Machine-learning estimates, not calculations

1. ZrO2 in P21/c, vacancy-mediated Sb_Zr (V_Zr partner) with charge -3, monoclinic: ML-estimated r2SCAN long-range migration barrier 2.77 eV
2. α-quartz SiO2 in P3221, As on Si's site next to Cd on Si's site: ML-estimated HSE06 (remark: shallow levels aren't counted) transition level above valence band (0/-1) 2 eV
3. rock-salt MgO, complex of Nb substituting for Mg and substitutional S on the O sublattice: ML-predicted HSE06 (remark: shallow levels aren't counted) (+2/+1) level measured from the valence band maximum 3.63 eV
4. monoclinic HfO2 in P21/c, Nb on Hf's site next to Re on Hf's site: surrogate HSE06 (remark: shallow levels aren't counted) energy of the +4/+3 transition above the valence band top 1.75 eV